Estimated by a model fitted to DFT

monoclinic hafnium(IV) oxide [P2₁/c, monoclinic], complex formed by the O self-interstitial and a Be dopant on a Hf site; ML-HSE06 hybrid DFT (remark: shallow levels aren't counted); (-1/0) CTL above the VBM: 1.87 eV